β-Al0.75Ga1.25O3–β-Al0.25In0.5Ga1.25O3 heterointerface grown on β-AlGaO3(−201)
functional: an ML model of a dielectric-dependent hybrid + SOC
remark: this method failed a lab check
hole barrier from the first layer into the second: -0.57 eV

KNaMnO2 [Cccm], (131) surface, from the bulk band edges
functional: ML-r2SCAN+U
ionization potential: 2.60 eV

TaAs(103) (I4_1md)/LaS3(001) (P2_1/m) interface
functional: ML-r2SCAN+rVV10
remark: this method failed a lab check
work of separation: 0.41 J/m²

melt-quenched amorphous Ti0.76Hf0.24Ox
functional: ML-r2SCAN+rVV10
remark: a learned potential made the glass
density: 5.38 g/cm³

SiO2/HfO2 (amorphous, oxide dipole layer with Sr/Pm = 75/25)
functional: ML-DFT-r2SCAN
remark: a learned potential made the glass; this method failed a lab check; the HfO2 is largely crystalline
threshold shift: -1.038 V

Li2MgSn2Te4 [R-3m, No. 166]
functional: ML-r2SCAN+rVV10
static permittivity: 67

NaNbO3–Sr0.5Pb0.5Hf0.5Ti0.5O3 heterointerface grown on LaGa0.25Sc0.75O3(001)
functional: an ML model of a dielectric-dependent hybrid + SOC
remark: this method failed a lab check
hole barrier from the first layer into the second: -0.81 eV

film of Cu(111) (Fm-3m) on Y2MoO6(110) (C2/c)
functional: ML-r2SCAN+rVV10 with HSE06 band edges
remark: this method failed a lab check
electron barrier: 0.40 eV

PbS(100) (Fm-3m)/Cs2O(0001) (R-3m) interface
functional: ML-r2SCAN+rVV10
remark: this method failed a lab check
work of separation: 0.33 J/m²

Zr2AgIn(001) surface [P4/mmm, No. 123]
functional: ML-DFT-r2SCAN
work function: 4.12 eV

BaZn2P2(0001) surface [P-3m1, No. 164], from the bulk band edges
functional: ML-DFT-r2SCAN
ionization potential: 4.60 eV

Si0.53125Ge0.46875–Si0.71875Ge0.28125 heterointerface grown on InP(110)
functional: ML-HSE06 + SOC
remark: this method failed a lab check
electron barrier from the first layer into the second: -0.04 eV

Bi2Te6O21 [P-1, No. 2]
functional: ML-DFT-HSE06
electronic permittivity: 4.28

Rh, dilute Ru impurity
functional: ML-DFT-r2SCAN
heat of solution from its element: 0.11 eV

CuAu(101)/Zr-terminated SrZrO3(101) interface
functional: ML-r2SCAN+rVV10 with HSE06 band edges
electron barrier: 2.29 eV

film of WP2(111) (Cmc2_1) on As2O5(101) (P2_12_12_1)
functional: ML-r2SCAN+rVV10 with HSE06 band edges
remark: this method failed a lab check
electron barrier: 0.42 eV

Cd13Br24 [P-3]
functional: ML-r2SCAN+rVV10
remark: without LO-TO splitting
top optical phonon: 186 cm⁻¹

P63/mmc Nb2GaC(0001) on I4/mcm RbInTe2(211)
functional: ML-r2SCAN+rVV10 with HSE06 band edges
remark: this method failed a lab check
electron barrier: 0.20 eV

CaRu2As2 [I4/mmm]
functional: ML-DFT-r2SCAN
resistivity at 300 K: 22.1 μΩ cm

BaScGaAg2Bi3 [Pnma, No. 62]
functional: ML-r2SCAN+rVV10
bulk modulus: 53 GPa

a-Si0.9La0.1O1.67Y0.19/4H-SiC stack
functional: ML-r2SCAN with hybrid band edges
remark: a learned potential made the glass; this method failed a lab check
electron barrier: 2.29 eV

Cr6Mo2RuPt27 [R3m, No. 160]
functional: ML-DFT-PBEsol
energy of formation: -0.17 eV per atom

C29H33BNO2Si [P1]
functional: ML-DFT-HSE06
estimated band gap: 2.68 eV

KDyO2 [R-3m, No. 166], interstitial K (K(i)), at the allowed chemical potentials that minimize its formation energy
functional: ML-r2SCAN with HSE06 band edges
remark: further charges may be stable
formation energy with Fermi level in mid gap: 2.96 eV

K2RbFe(GeN)6(20-1) surface [C2, No. 5]
functional: ML-DFT-r2SCAN
surface energy: 0.55 J/m²

crystalline Ti3Al on amorphous HfSiO4
functional: ML-DFT-r2SCAN
remark: a learned potential made the glass
unrelaxed work of separation: 3.01 J/m²

Cs3SbS4(101) surface [Pnma, No. 62]
functional: ML-r2SCAN+rVV10
surface energy: 0.28 J/m²

LaYCuPO2 [P6_3mc, No. 186], neutral O vacancy defect (VO), O-rich growth conditions
functional: ML-DFT-r2SCAN
defect formation energy: 6.56 eV

ScGa2 on InAlP2(110)
functional: ML-DFT-r2SCAN
interface energy: 0.28 J/m²

CaSnO3/NaSbO3 on SrTiO3(001)
functional: an ML model of a dielectric-dependent hybrid + SOC
remark: this method failed a lab check
electron barrier from the first layer into the second: -1.99 eV

ZrMnCl6 [P-31c, No. 163]
functional: ML-r2SCAN+D3
bulk modulus: 12.0 GPa

YF3 [R-3c, No. 167], substitutional Br impurity at the F site (BrF)
functional: ML-DFT-HSE06
remark: further charges may be stable
transition level above valence band (0/-1): 7.92 eV